Neural-network predictions for real and hypothetical materials (not calculations)

- melt-quenched amorphous ZrTeSe (atomic ratio Zr:Te:Se = 26:22:52): ML-r2SCAN+rVV10 (remark: a learned potential made the glass) dens. 5.15 g cm⁻³
- melt-quenched amorphous AgGeSbSe (atomic ratio Ag:Ge:Sb:Se = 21:15:29:35): ML-r2SCAN+rVV10 (remark: a learned potential made the glass) dens. 6.17 g cm⁻³
- amorphous Zn79Al21 oxide: ML-r2SCAN+rVV10 (remark: a learned potential made the glass) dens. 4.90 g cm⁻³
- a-AlY (atomic ratio Al:Y = 68:32): ML-DFT-r2SCAN (remark: a learned potential made the glass) dens. 3.82 g cm⁻³
- melt-quenched amorphous Si$_{25.9}$Al$_{3.6}$Sr$_{3.6}$B$_{2.5}$O$_{64.5}$: ML-r2SCAN+rVV10 (remark: a learned potential made the glass) dens. 2.51 g cm⁻³
- a-FeNiB (atomic ratio Fe:Ni:B = 58:27:15): ML-DFT-r2SCAN (remark: a learned potential made the glass) dens. 7.76 g cm⁻³
- melt-quenched amorphous In$_{21.6}$Ga$_{12.1}$Zn$_{7.9}$O$_{58.4}$: ML-r2SCAN+rVV10 (remark: a learned potential made the glass) dens. 6.24 g cm⁻³
- melt-quenched amorphous Si–B–O–N (22.1 at.% Si, 18.1 at.% B, 36.5 at.% O and 23.3 at.% N): ML-r2SCAN+rVV10 (remark: a learned potential made the glass) dens. 2.27 g cm⁻³